{"compound": "Cd(0001) on B-ended Mo2B(001) (CuAl2 structure)", "method": "ML-r2SCAN+rVV10", "remark": "this method failed a lab check", "work of adhesion W_ad (at most 2γ_metal) [J/m2]": 0.93}
{"compound": "TbAuS3", "space_group": "#14", "method": "ML-r2SCAN+U", "v_m [km/s]": 2.13}
{"compound": "C12H10Cs2N4O10", "space_group": "#11", "method": "ML-r2SCAN+rVV10 shifted to the HSE06 gap", "Abbe no.": 24.2}
{"compound": "Ba6Sb2Te3", "space_group": "#167", "method": "ML-r2SCAN+rVV10", "estimated E_g^dir (with SOC) [eV]": 1.22}
{"compound": "BaIrSn", "space_group": "#14", "method": "ML-r2SCAN", "lowest plasmon excitation energy [eV]": 11.0}
{"compound": "ScZr2N3I2", "space_group": "#160", "method": "ML-r2SCAN+rVV10", "energy difference between the first and second conduction bands [eV]": 0.89}
{"compound": "GdY7O12", "space_group": "I212121", "system": "Ce on Y's site, in the growth that favours it most", "method": "ML-r2SCAN with HSE06 band edges", "remark": "further charges may be stable", "defect formation energy ΔH_D,q (q = 0, E_F = E_V) [eV]": 0.25}
{"compound": "orthorhombic Ta5B6(010)/cubic CdS(111)A interface, lattice match 2", "method": "ML-r2SCAN+rVV10", "d_min (film–substrate) [Å]": 2.15}